RbCdInSb2(11-2) slab (space group P2/m) | ML-r2SCAN+rVV10 | specific surface energy: 0.39 J/m²
BaNbAsO6(0001) slab (space group P312) | ML-r2SCAN meta-GGA | specific surface energy: 0.73 J/m²